Values estimated by a neural network for possibly hypothetical materials:

ML-r²SCAN+rVV10 run on Sb2Se3 homobilayer (remark: this method failed a lab check) finished: work of separation = 0.30 J m-2
ML-DFT (r2SCAN) run on Nb4Rh5 (P-4m2, No. 115), (0 0 1) facet finished: electron work function = 4.4 eV
ML-r²SCAN+rVV10, quasi-harmonic to first order run on Cu3InPd12 (P4/mmm, No. 123) finished: r²SCAN orientation-averaged coefficient of linear thermal expansion at 300 K = 13 ppm/K
ML-DFT (r2SCAN) run on film of V3Pt on SiO2 (remark: a learned potential made the glass; this method failed a lab check) finished: eWF = 4.2 eV